Machine-learning estimates, not calculations

| formula | functional | remark | work of separation [J/m^2] |
|---|---|---|---|
| Fe2P-structured Pd$_2$Si(11$\bar{2}$1) covered by Ni(111) | ML-predicted r2SCAN+rVV10 | this method has passed no lab check, and failed one on pairs that react | 3.61 |
| HfSi(001) (Pnma) on top of Bi$_4$O$_7$(010) (P$\bar{1}$) | ML-predicted r2SCAN+rVV10 | this method failed a lab check: work of separation | 3.52 |
| Zr(10$\bar{1}$1) (P6$_3$/mmc) on top of Pd$_4$S(100) (P$\bar{4}$2$_1$c) | ML-predicted r2SCAN+rVV10 | - | 4.63 |
| Be(0001) on KBr(001) (rock salt structure) | ML-predicted r2SCAN+rVV10 | this method failed a lab check: a work of adhesion's change between two substrates | 0.33 |
| Sc$_2$Te$_3$(001) (Fddd) on top of TlBr(110) (Pm$\bar{3}$m) | ML-predicted r2SCAN+rVV10 | - | 0.63 |
| Ni$_3$P(101) (I$\bar{4}$) on top of Zr(0001) (P6$_3$/mmc) | ML-predicted r2SCAN+rVV10 | - | 4.34 |
| LaPb$_3$(110) (Pm$\bar{3}$m) on top of KH(110) (Fm$\bar{3}$m) | ML-predicted r2SCAN+rVV10 | this method failed a lab check: work of separation | 0.6 |
| Co(10$\bar{1}$1) (P6$_3$/mmc) on top of InGaAs$_2$(100) (P$\bar{4}$m2) [zincblende (110)] | ML-predicted r2SCAN+rVV10 | this method failed a lab check: work of separation | 2.17 |
| SiO$_2$(101) (α-cristobalite type) covered by Ca(111) | ML-predicted r2SCAN+rVV10 | this method failed a lab check: a work of adhesion's change between two substrates | 0.76 |
| TaSb$_2$(10$\bar{1}$) (C2/m) on top of CuScO$_2$(10$\bar{1}$0) (P6$_3$/mmc) | ML-predicted r2SCAN+rVV10 | this method failed a lab check: work of separation | 0.67 |
| PdSi(011) (Pnma) on top of ZrW$_2$(100) (Fd$\bar{3}$m) | ML-predicted r2SCAN+rVV10 | - | 4.52 |
| rutile-structured RuO$_2$(110) covered by Mo(110) | ML-predicted r2SCAN+rVV10 | this method has passed no lab check, and failed one on pairs that react | 4 |
| Fm-3m HfN(100) on P6/mmm MgB2(10-11) | ML-predicted r2SCAN+rVV10 | - | 2.07 |
| Ca$_2$Sn(100) (Pnma) on top of BiGaO$_3$(100) (Pcca) | ML-predicted r2SCAN+rVV10 | - | 1.59 |
| Co$_2$MnGe(111) (Fm$\bar{3}$m) on top of LaMg$_3$(111) (Fm$\bar{3}$m) | ML-predicted r2SCAN+rVV10 | - | 3.34 |
| F-43m BeSe(110) on I4/mmm Ba4As2O(101) | ML-predicted r2SCAN+rVV10 | - | 0.68 |
| Cmmm Ta5B6(010) on P-4m2 HgCdTe2(100) [zincblende (110)] | ML-predicted r2SCAN+rVV10 | this method failed a lab check: work of separation | 1.17 |
| Im-3m Ta(100) on C2/m Pt3Si(11-1) | ML-predicted r2SCAN+rVV10 | - | 4.85 |
| Ni$_3$Si(110) (Pm$\bar{3}$m) on top of Ca$_3$GeO(121) (Imma) | ML-predicted r2SCAN+rVV10 | this method failed a lab check: work of separation | 2.62 |
| I4/mcm CoSn2(110) on Pnma BaCO3(100) | ML-predicted r2SCAN+rVV10 | this method failed a lab check: work of separation | 0.53 |
| I-4 Ni3P(100) on I-42m Cu2CdSiTe4(001) | ML-predicted r2SCAN+rVV10 | this method failed a lab check: work of separation | 1.51 |
| Al(001) on Nb2O5(100) (B-type pentoxide structure) | ML-predicted r2SCAN+rVV10 | this method failed a lab check: a work of adhesion's change between two substrates | 1.27 |
| Fm-3m TaC(100) on Pnma Co2Si(100) | ML-predicted r2SCAN+rVV10 | - | 4.41 |
| Mo$_3$Al$_2$C(100) (P4$_1$32) on top of LaOBr(001) (P4/nmm) | ML-predicted r2SCAN+rVV10 | this method failed a lab check: work of separation | 0.49 |
| C(100) (Fd$\bar{3}$m) on top of Tb$_2$O$_2$Te(103) (I4/mmm) | ML-predicted r2SCAN+rVV10 | - | 1.83 |
| SiO$_2$(101) (α-cristobalite type) covered by CuPd(110) | ML-predicted r2SCAN+rVV10 | this method failed a lab check: a work of adhesion's change between two substrates | 0.35 |
| Ti$_2$GaN(0001) (P6$_3$/mmc) on top of Ag$_2$BaGeS$_4$(100) (I$\bar{4}$2m) | ML-predicted r2SCAN+rVV10 | this method failed a lab check: work of separation | 2.88 |
| P63/mmc Ti(0001) on F-43m GaSb(111)B | ML-predicted r2SCAN+rVV10 | this method failed a lab check: work of separation | 3.01 |
| C-terminated antiperovskite-structured Ti$_3$AlC(001) covered by Be(0001) | ML-predicted r2SCAN+rVV10 | this method has passed no lab check, and failed one on pairs that react | 2.99 |
| DyH$_2$(111) (Fm$\bar{3}$m) on top of Th(111) (Fm$\bar{3}$m) | ML-predicted r2SCAN+rVV10 | - | 2 |
| P63/m Nb3S4(10-10) on Pm-3m CsPbBr3(110) | ML-predicted r2SCAN+rVV10 | this method failed a lab check: work of separation | 0.93 |
| P21/m Pt6Si5(001) on Pm-3m AuZn(110) | ML-predicted r2SCAN+rVV10 | - | 2.63 |